Surrogate-model predictions for possibly hypothetical materials (not first-principles results)

orthorhombic Cs1 Cu1 Mg1 S2 (space group Cmc21) by ML-r2SCAN → electron effective mass 0.43 m₀
MgMnHfSe4 (space group Imma) by ML-r2SCAN → electron effective mass 0.43 m₀
Na2MoF8 (space group P1) by ML-r2SCAN → electron effective mass 19.9 m₀
monoclinic Bi6 In2 S3 Se9 (space group P21/m) by ML-r2SCAN → electron effective mass 0.30 m₀